Surrogate-model predictions

compound & method & ideal work of separation [J m⁻²] \\
\hline
P6/mmm FeSn(20-21)/P6$_{3}$/mmc Ti(10-11) interface & ML-r2SCAN+rVV10 & 3.5 \\
P4/mbm V$_{3}$B$_{2}$(110)/Pm-3m HfRu(111) interface & ML-r2SCAN+rVV10 & 4.8 \\